formula & space group & system & method & remark & result \\
\hline
Zr2Ni/AlP(001) contact & - & - & ML-r²SCAN with HSE06 band edges & this method failed a lab check & Φ_Bn 0.48 eV \\
B13C2(01-12) on YScO3(100), coincidence cell 2 & - & - & ML-r²SCAN+rVV10 with HSE06 band edges & this method failed a lab check & Φ_Bn 2.45 eV \\
BaInGeH & P3m1 & - & ML-r2SCAN & - & static dielectric constant κ 22.0 \\
InGaAs (In content 56.25%)/GaAsSb (Sb content 93.75%) interface grown on AlP(001) & - & - & ML-HSE06+SOC & this method failed a lab check & conduction band offset (GaAs0.0625Sb0.9375 relative to In0.5625Ga0.4375As) 0.29 eV \\
Y5InSi2 & I4/mcm & - & ML-r2SCAN & - & shear modulus μ 40.3 GPa \\
solid solution of thallium in copper at a temperature of 450 K & - & - & ML-r2SCAN & - & ΔG_seg (bulk → GB) -0.76 eV \\
CdMgSe (Cd content 31.25%)/HgMgS (Hg content 68.75%) interface grown on InP(110) & - & - & ML-HSE06+SOC & this method failed a lab check & conduction band offset (Hg0.6875Mg0.3125S relative to Cd0.3125Mg0.6875Se) -1.19 eV \\
Zr & P63/mmc, No. 194 & dilute solid solution of ruthenium & ML-r2SCAN & - & enthalpy of dissolution of the solute from its elemental form 0.43 eV \\
Bi2GeO5 & C2/c, No. 15 & - & ML-r2SCAN & - & m_h* 2.58 m_e \\
Pd12Pt6Sn & R-3, No. 148 & - & ML-r2SCAN & - & shear modulus μ 50 GPa \\
BeTe & P63mc, No. 186 & H interstitial (H_i) & ML-HSE06 & further charges may be stable & (0/−1) defect level above the top of the valence band 0.74 eV \\
TaTi15Ge4Ir4 & P4/mmm, No. 123 & - & ML-r2SCAN & - & formation energy per atom -0.64 eV/atom \\
amorphous Zr0.9Si0.1Se1.22N0.52 on 4H-SiC & - & - & ML-r²SCAN with hybrid band edges & a learned potential made the glass; this method failed a lab check & conduction band offset (Zr0.9Si0.1Se1.22N0.52 relative to 4H-SiC) 0.00 eV \\
glassy Hf0.65Si0.24Ta0.11O2.06 & - & - & ML-r2SCAN & a learned potential made the glass & ε_s 13.9 \\
TlCl(110)/Ca3GeO(121) & - & - & ML-r²SCAN+rVV10 with HSE06 band edges & - & valence band offset (TlCl relative to Ca3GeO) -2.87 eV \\
WRuB4 & Pmmn, No. 59 & (101)-oriented surface & ML-r2SCAN & - & E_surf 3.06 J m-2 \\
glassy Hf0.4Mg0.29Si0.24Al0.07O1.68 & - & - & ML-r2SCAN & a learned potential made the glass & ε_s 11.8 \\
AsInHf2Zr4O16 & P2/c, No. 13 & - & ML-r²SCAN+rVV10 & - & shear modulus μ 78 GPa \\
La3Al3Tl2Hg3S11 & P1, No. 1 & - & ML-r²SCAN+rVV10 & - & m_h* 1.18 m_e \\
ScGe on c-BN(110) & - & - & ML-r²SCAN with HSE06 band edges & this method failed a lab check & Φ_Bn 2.93 eV \\
ScAlCO(01-12)/PtF4(010) & - & - & ML-r²SCAN+rVV10 with HSE06 band edges & - & valence band offset (ScAlCO relative to PtF4) 1.95 eV \\
cubic LaAlO3(110) with a NaI(100) overlayer & - & - & ML-r²SCAN+rVV10 & this method failed a lab check & interfacial work of separation 0.49 J m-2 \\
SrPt4Ge2 & P42/mnm & - & ML-r2SCAN & - & plasma energy 3.95 eV \\
Ba2Ge & Pnma & - & ML-r2SCAN & - & clamped-ion dielectric permittivity ε(∞) 16.6 \\